Surrogate-model predictions

3C-SiC, Cr substituting Si and migrating via a Si vacancy in charge state -2 by ML-predicted r2SCAN -> diffusion barrier 3.99 eV